Surrogate-model predictions for materials that may not exist (not calculations)

Formula	Space group	Case	Method	Remark	Result
Ir₃Si–amorphous zirconia interface	-	-	ML-r2SCAN meta-GGA	a learned potential made the glass; this method failed a lab check	effective work function of the metal on the dielectric 4.66 eV
F-43m BeTe(110) on P4/nmm PtSe(001)	-	-	ML-r²SCAN+rVV10 with HSE06 band edges	-	ΔEv (film relative to the substrate) -0.06 eV
Sr₃B₂N₄	Immm	-	ML-r2SCAN meta-GGA	-	average electron effective mass 0.46 m₀
Sn	I4₁/amd	dilute Cu impurity	ML-r2SCAN meta-GGA	-	enthalpy of solution from the pure element 0.75 eV
Y2WS6	P212121	Y on W's site, in the growth that favours it most	ML-r²SCAN with HSE06 band edges	further charges may be stable	midgap formation energy 2.55 eV
bilayer AgTa2S4	-	-	ML-r²SCAN+rVV10	this method failed a lab check	ideal work of separation 0.405 J m-2
In₂AlSc₆N₆	Cccm	(011) facet	ML-r2SCAN meta-GGA	-	WF 3.30 eV
C₇H₇N₅O₃	P1̄	H on the N site	ML-HSE06 hybrid DFT	further charges may be stable	acceptor level (-/0) above Ev 3.27 eV
amorphous Ge26As16Sb9Te49	-	-	an ML model of a learned potential	-	mass density (ρ) 5.38 g/cm^3
amorphous Y0.7Ga0.3O1.5 on GaAs	-	-	ML-r²SCAN with hybrid band edges	a learned potential made the glass; this method failed a lab check	electron injection barrier 1.43 eV
yttrium scandate/lead titanate heterostructure on K₀.₅Na₀.₅Ta₀.₂₅Nb₀.₇₅O₃(001)	-	-	an ML model of a dielectric-dependent hybrid + spin-orbit coupling	this method failed a lab check	ΔEv (first layer relative to the second layer) -1.16 eV
Os₂Mn₃Ni₅O₁₅	R3̄m	-	ML-r²SCAN+U	-	incompressibility 170 GPa
dinickel boride (211)/ferroelectric orthorhombic zirconia(100)	-	-	ML-r²SCAN+rVV10	this method failed a lab check	work of separation W_sep 1.67 J m-2
Nb3SeAs3	P63/m	-	ML-r²SCAN+rVV10, quasi-harmonic to first order	-	average linear CTE at room temperature (r2SCAN) 8.1 ppm/K
Im-3m W(100) on Fm-3m SrTe(100)	-	-	ML-r²SCAN+rVV10 with HSE06 band edges	this method failed a lab check	n-type Schottky barrier 0.21 eV
amorphous Si52Y40B8 oxynitride with 17% N	-	-	ML-r²SCAN+rVV10	a learned potential made the glass	mass density (ρ) 3.72 g/cm^3
amorphous Al₂O₃–TiO₂–HfO₂ (47.1 mol% Al₂O₃, 36.8 mol% TiO₂, 16.2 mol% HfO₂)	-	-	ML-r²SCAN+rVV10	a learned potential made the glass	formation energy per atom -3.31 eV per atom
BaGeO₆S	P31c	-	ML-r²SCAN+rVV10	-	mh* 3.4 m₀
CdZn₂Te₃	Cc	neutral Te-site vacancy, in the tellurium-rich limit	ML-r2SCAN meta-GGA	-	energy of formation 2.93 eV
nickel disilicide (110) contact to monolayer zirconium nitride chloride	-	-	ML-r²SCAN+rVV10 with HSE06 band edges	this method failed a lab check	n-type Schottky barrier 0.27 eV
Zn₂Rb₂Si₃O₉	I4₁22	-	ML-r2SCAN meta-GGA	-	mh* 5.7 m₀
crystalline TiZrC2 on amorphous ZrO2 with 4.5 O/nm² between them	-	-	ML-r2SCAN meta-GGA	a learned potential made the glass; this method failed a lab check	effective work function of the metal on the dielectric 3.52 eV
solid solution of gold in iridium at a temperature of 600 K	-	-	ML-r2SCAN meta-GGA	-	Gibbs free energy of grain boundary segregation -0.70 eV
Dy2MgGeO6	P21/c	-	ML-HSE06 hybrid DFT	-	high-frequency relative permittivity 3.76